Machine-learning estimates, not calculations

According to estimated r2SCAN+rVV10, tetragonal Nb4O5(101)/orthorhombic CuTe(001) has a W_sep of 1.33 J m-2.
According to estimated r2SCAN+rVV10, tetragonal Cu2HgSiTe4(001)/cubic MgRh2O4(100) has a W_sep of 1.47 J m-2.
According to estimated r2SCAN+rVV10, TaN(11-20) (P-62m)/NaCl-type GdSb(100) has a W_sep of 2 J m-2.
At the estimated r2SCAN+rVV10 level, the Re(0001)–TiC(001) interface (remark: this method has passed no lab check, and failed one on pairs that react) shows a W_sep of 3.98 J m-2.